At the ML-r²SCAN level, ScY2Te3 [P4/mmm, #123] shows an imaginary dielectric function ε2 (interband only) at 1.5 eV of 3.84.
At the ML-r2SCAN+rVV10 and HSE06 level, FrCuCl3 [P6_122, #178] shows a stiffness coefficient c12 of 16 GPa.